Surrogate-model predictions

## cubic Pt(100)/cubic ZrW₂(111) junction
ML-r2SCAN+rVV10 results
W_sep: 6.67 J/m2

## hexagonal V₂GaC(0001)/rhombohedral RbErS₂(0001) junction
ML-r2SCAN+rVV10 results
remark: this method failed a lab check: work of separation
W_sep: 0.39 J/m2

## I4/mmm Sr2TiO4(001) on Fd-3m Ge(110)
ML-r2SCAN+rVV10 results
W_sep: 0.81 J/m2

## cubic Cs(110)/orthorhombic LaYO₃(100) junction
ML-r2SCAN+rVV10 results
remark: this method failed a lab check: work of separation
W_sep: 0.34 J/m2

## cubic LuRh₂(111)/tetragonal TmOI(001) junction
ML-r2SCAN+rVV10 results
remark: this method failed a lab check: work of separation
W_sep: 1 J/m2

## cubic Ir(110)/tetragonal Ca₄As₂O(101) junction
ML-r2SCAN+rVV10 results
remark: this method failed a lab check: work of separation
W_sep: 2.41 J/m2

## hexagonal Ti₂AlC(0001)/cubic ZrIr₃(100) junction
ML-r2SCAN+rVV10 results
W_sep: 6.13 J/m2

## hexagonal Zn(0001)/cubic AgBr(100) junction
ML-r2SCAN+rVV10 results
remark: this method failed a lab check: work of separation
W_sep: 0.81 J/m2

## Fm-3m Na2Se(111) on I4/mmm Pr2O2Te(101)
ML-r2SCAN+rVV10 results
W_sep: 0.68 J/m2

## Fm-3m Pb(100) on Cmc21 K2Se3(010)
ML-r2SCAN+rVV10 results
remark: this method failed a lab check: work of separation
W_sep: 0.47 J/m2

## cubic PrMg₂(110)/rhombohedral RbNdS₂(101̄4) junction
ML-r2SCAN+rVV10 results
remark: this method failed a lab check: work of separation
W_sep: 0.88 J/m2

## rhombohedral Bi₂Te₃(0001)/tetragonal CaWO₄(001) junction
ML-r2SCAN+rVV10 results
W_sep: 0.25 J/m2

## Pbcn FeAl3Si2(110) on Fd-3m LaPt2(111)
ML-r2SCAN+rVV10 results
W_sep: 3.03 J/m2

## rhombohedral B(112̄0)/orthorhombic Ca₂SiO₄(100) junction
ML-r2SCAN+rVV10 results
W_sep: 2.92 J/m2

## cubic NiAl(110)/cubic Ni(111) junction
ML-r2SCAN+rVV10 results
W_sep: 4.08 J/m2

## Al(111) on V2C(111) (ζ-Fe2N structure)
ML-r2SCAN+rVV10 results
remark: this method has passed no lab check, and failed one on pairs that react
W_sep: 3.25 J/m2

## orthorhombic Cs₂P₃(111)/cubic Mg₂Ge(110) junction
ML-r2SCAN+rVV10 results
W_sep: 0.47 J/m2

## cubic Th(100)/cubic LaRh₂(110) junction
ML-r2SCAN+rVV10 results
W_sep: 3.66 J/m2

## P42/mnm ZnF2(110) on Pnma GeS(100)
ML-r2SCAN+rVV10 results
W_sep: 0.4 J/m2

## cubic ZnS(110)/monoclinic BaBiO₃(010) junction
ML-r2SCAN+rVV10 results
W_sep: 0.87 J/m2

## I-42d CuBS2(101) on C2/m Lu2Si2O7(110)
ML-r2SCAN+rVV10 results
W_sep: 0.99 J/m2

## Ir(001) in contact with MoB(110) (α-MoB type)
ML-r2SCAN+rVV10 results
remark: this method has passed no lab check, and failed one on pairs that react
W_sep: 5.15 J/m2

## monoclinic Pd₅B₂(100)/hexagonal Hf(101̄0) junction
ML-r2SCAN+rVV10 results
W_sep: 4.84 J/m2

## Au(111) in contact with Al-terminated LiAlO₂(101) (γ-LiAlO2 type)
ML-r2SCAN+rVV10 results
remark: this method failed a lab check: a work of adhesion's change between two substrates
W_sep: 0.82 J/m2

## tetragonal MnIr(110)/cubic SrTiO₃(110) junction
ML-r2SCAN+rVV10 results
remark: this method failed a lab check: work of separation
W_sep: 1.52 J/m2

## cubic Cu(111)/hexagonal ZrB₂(101̄1) junction
ML-r2SCAN+rVV10 results
W_sep: 3.34 J/m2

## Pm-3n Nb3Te(111) on Cmcm BaPdS2(110)
ML-r2SCAN+rVV10 results
remark: this method failed a lab check: work of separation
W_sep: 2.21 J/m2

## P6/mmm BaAg5(0001) on P42/ncm AuBr(001)
ML-r2SCAN+rVV10 results
remark: this method failed a lab check: work of separation
W_sep: 1.35 J/m2

## hexagonal Hf(101̄1)/cubic MgAu(110) junction
ML-r2SCAN+rVV10 results
W_sep: 2.82 J/m2

## hexagonal WN(101̄0)/orthorhombic SrBi₂Ta₂O₉(100) junction
ML-r2SCAN+rVV10 results
remark: this method failed a lab check: work of separation
W_sep: 0.99 J/m2

## cubic NiMnSb(100)/cubic Ba₃SnO(100) junction
ML-r2SCAN+rVV10 results
W_sep: 1.93 J/m2

## hexagonal C(0001)/tetragonal HfH₂(112) junction
ML-r2SCAN+rVV10 results
W_sep: 1.09 J/m2